Estimates, from a fitted model

For each compound: ML-estimated band gap E_g [electron volts]; ML-estimated bulk modulus K [GPa]; ML-estimated volume per atom [Å³]; ML-estimated thermal conductivity [W/(m K)]
gold cadmium phosphide (AuCdP): 0.66, 87, 19.23, 4.72
Er₂O₉S₀.₃Se₂.₇: 4.78, 44.0, 14.88, 1.56
B₃O₆Y (C2/c): 7.15, 157, 9.64, 7.3
Hg₃IPSe₄: 2.21, 26.6, 28.4, 0.384
O₈RbSbSe₂: 3.97, 25.7, 16.13, 1.95
europium gadolinium oxide (Eu₀.₉Gd₀.₁O): 1.01, 108, 16.78, 2.01
Bi1.32Sb0.68YO4Cl: 2.20, 76, 16.33, 1.61
Zn2N2O7: 4.28, 40.4, 11.78, 1.82
CsMgSb: 1.02, 19.9, 36.0, 2.25
barium zirconium titanium sulfide (BaZr₀.₀₈Ti₀.₉₂S₃): 0.40, 59, 23.1, 0.416
Cs₄K₃Bi₉Se₃.₄S₁₃.₆: 1.19, 30.5, 30.2, 0.488
Ga2Ni0.9Co0.1S4: 1.54, 42.9, 19.50, 4.78
aluminum thallium selenide (AlTl₃Se₃): 1.45, 18.5, 29.1, 0.394
As₅Li₉Se₁₅: 1.52, 24.3, 22.3, 1.21
europium cerium copper oxide (EuCeCuO₃): 1.96, 100, 15.22, 2.35
Ba₀.₁₅Sr₂.₈₅SbN: 1.15, 49.7, 28.1, 1.50
Ba2SbPSe5: 1.71, 28.7, 30.2, 0.57
europium cerium potassium selenide (EuCeKSe₃): 2.16, 33.6, 31.1, 1.51
cesium lead tin iodide (CsPb₀.₆₈Sn₀.₃₂I₃): 1.40, 13.7, 46.5, 0.260
cesium erbium copper sulfide (Cs₂ErCu₃S₄): 2.23, 42.7, 23.2, 0.78
CdO₁₈Pr₂V₄Zr₂: 2.85, 102, 14.15, 2.57
cesium gadolinium magnesium oxide (CsGdMgO₃): 5.48, 75, 17.13, 1.77
manganese molybdenum tungsten oxide (MnMo₀.₇W₀.₃O₄): 2.48, 100, 13.09, 2.02
Cs2Cd0.61Hg5.39S7: 1.72, 36.8, 27.6, 0.462